These calculated values have been blurred a little, so none is exact.

Applied to 1L-LaOBr/1L-WTeS, approximate r2SCAN+rVV10 with HSE06 band edges gives the conduction band discontinuity ΔEc (positive if higher in LaOBr) as 1.89 eV.
Within the approximate r2SCAN+rVV10 with HSE06 band edges approximation, the conduction band discontinuity ΔEc (positive if higher in In2Se3-oct) for 1L-In2Se3-oct/1L-PtSe2 takes the value -1.23 eV.
We consider 1L-In2Se3-tet/1L-MgAl2Se4, for which the approximate r2SCAN+rVV10 with HSE06 band edges conduction band discontinuity ΔEc (positive if higher in In2Se3-tet) is -0.83 eV.
Our approximate r2SCAN+rVV10 with HSE06 band edges estimate of the conduction band discontinuity ΔEc (positive if higher in CdI2) for 1L-CdI2/1L-BiI3 is 1.23 eV.
The approximate r2SCAN+rVV10 with HSE06 band edges data give the conduction band discontinuity ΔEc (positive if higher in BiOCl) for 1L-BiOCl/1L-HfSe3 as about 0.0 eV.
For the conduction band discontinuity ΔEc (positive if higher in Ca(OH)2) of Ca(OH)2 on Mo0.25W0.75S2, approximate r2SCAN+rVV10 with HSE06 band edges yields 2.74 eV.
We report the approximate r2SCAN+rVV10 with HSE06 band edges conduction band discontinuity ΔEc (positive if higher in Mo0.5W0.5Te2) for 1L-Mo0.5W0.5Te2/1L-PtSeS as 0.44 eV.
The approximate r2SCAN+rVV10 with HSE06 band edges functional places the conduction band discontinuity ΔEc (positive if higher in SbI3) for 1L-SbI3/1L-In2Se3-tet at about 0.0 eV.
The approximate r2SCAN+rVV10 with HSE06 band edges conduction band discontinuity ΔEc (positive if higher in MgAl2Se4) for 1L-MgAl2Se4/1L-HfNI is about 0.96 eV.
We consider 1L-GaGeTe/1L-InSe, for which the approximate r2SCAN+rVV10 with HSE06 band edges conduction band discontinuity ΔEc (positive if higher in GaGeTe) is -0.05 eV.
Property: conduction band discontinuity ΔEc (positive if higher in GaSe); system: 1L-GaSe/1L-BiITe; approximate r2SCAN+rVV10 with HSE06 band edges value: 1.13 eV.
In the case of PtSe2 on WSi2N4, the conduction band discontinuity ΔEc (positive if higher in PtSe2) from approximate r2SCAN+rVV10 with HSE06 band edges is about -0.98 eV.
Note on TeO2 on HfNBr: conduction band discontinuity ΔEc (positive if higher in TeO2) with approximate r2SCAN+rVV10 with HSE06 band edges is about 1.05 eV.
Approximate r2SCAN+rVV10 with HSE06 band edges conduction band discontinuity ΔEc (positive if higher in HfSeS) for 1L-HfSeS/1L-PdS2: about -1.02 eV.
